Surrogate-model predictions for materials that may not exist (not first-principles results):

BaSrSiO4 (space group P21/m); ML-DFT (r2SCAN); electronic permittivity by r2SCAN: 3.04
SnS (space group #29); ML-DFT (r2SCAN); electronic permittivity by r2SCAN: 11.4
NiSc₂B₄O₁₀ (space group #160); ML-r2SCAN+U and HSE06; electronic permittivity: 3.44
ThCo2Cu2F12 (space group R-3); ML-r2SCAN+U and HSE06; electronic permittivity: 2.53
Zn₄(P₂S₆)₃ (space group #12); ML-hybrid DFT (HSE06); electronic permittivity: 4.65
ScTaO₄ (space group #52); ML-hybrid DFT (HSE06); electronic permittivity: 4.39
Zr₂Co₂B₇As₃P₆ (space group #5); ML-DFT (r2SCAN); electronic permittivity by r2SCAN: 19.5
MgB₂Te₄ (space group #82); ML-r2SCAN and r2SCAN+rVV10; electronic permittivity: 7.99
La₂ZnS₄ (space group #62); ML-DFT (r2SCAN); electronic permittivity: 5.43
SmLa₃Be₄O₁₀ (space group #1); ML-DFT (r2SCAN); electronic permittivity: 4.17
ZnCN2 (space group Pmn21); ML-DFT (r2SCAN); electronic permittivity: 3.88
AgMg₂GaSe₄ (space group #121); ML-r2SCAN and r2SCAN+rVV10; electronic permittivity: 5.52
BiV₅O₁₀ (space group #1); ML-hybrid DFT (HSE06); electronic permittivity: 7.64
Ca₃InCrO₆ (space group #167); ML-hybrid DFT (HSE06); electronic permittivity: 3.86
RaAu2S2 (space group I41/amd); ML-hybrid DFT (HSE06); electronic permittivity: 5.58
Ce₃(PO₄)₄ (space group #154); ML-hybrid DFT (HSE06); electronic permittivity: 3.49